Machine-learned estimates follow: all values approximate what the named method would give, and none is a calculation or measurement. Some random noise has been added.

Note that the ML-predicted HSE06 pair dissociation energy (energy needed to split the neutral pair into isolated neutral defects) for the 1NN complex of Sn on the Si sublattice with the C monovacancy in 4H-SiC is 1.74 eV.
Estimated incremental binding energy (separate cluster and interstitial minus the combined complex, all neutral) for an extra Cl atom between lattice sites added to a vacancy with one Si on neighbouring lattice sites in germanium (ML-predicted HSE06): 3.0 eV.
The relaxed separation work for Pd(111) on Mo2C(111) (ζ-Fe2N structure) with 1.1e15 N atoms per square centimetre between them (remark: not checked against measurements), according to ML-predicted r2SCAN, is 1.4 J/m2.
At the ML-predicted HSE06 level, the defect-pair binding energy (all species neutral, positive for attraction) for Sc at an interstitial site next to one Sn atom in place of a host Si atom in silicon is 0.51 eV.
The ML-predicted HSE06 number for the neutral complex binding energy of the nearest-neighbour configuration of W at a site normally held by Si and the Re_Si substitutional defect in SiGe, ordered as zinc blende (the real alloy is random) is 1.19 eV.
What does ML-predicted HSE06 give for the pair binding energy of the nearest-neighbour pair of the Ni_i defect and the Ni-on-Si substitution in Si2N2O (Cmc21) (remark: all defects neutral)? about 5.73 eV.
The ML-predicted r2SCAN value of the work of separation (relaxed, with the impurity staying on whichever surface gives the lower energy) for Al(111) in contact with MgF2(110) (rutile structure) across an interface containing 1.0e15 S atoms per square centimetre (remark: not checked against measurements) is 0.3 J/m2.
For a system consisting of TiSi2(010) (C49 structure) coated with Sn(100), with 4.0 atoms of F per square nanometre at the boundary (remark: not checked against measurements), the ML-predicted r2SCAN work of adhesion (energy per area to part the interface into relaxed surfaces, leaving the impurity where the energy is lower) is 0.74 J/m2.
Based on ML-predicted r2SCAN, the segregation energy per atom (most stable interface position minus a position inside the semiconductor) for a single B interstitial at the interface of Ge(110) with an overlayer of Ti3Au (remark: an idealized interface) is estimated at -2.7 eV.
Applied to substitutional Ga at the interface between Pd and Ge(001) (remark: an idealized interface), ML-predicted r2SCAN gives the energy of segregation (dopant at the optimal interface site minus dopant in the semiconductor) as -0.9 eV.
Based on ML-predicted r2SCAN+rVV10, the relaxed interfacial work of separation for the Ag(001)/quartz-type SiO2(0001) stack with a sheet density of 9.7e14 Cl atoms per cm² between the layers (remark: this method failed a lab check: a work of adhesion's change between two substrates) is estimated at about 0.6 J/m².
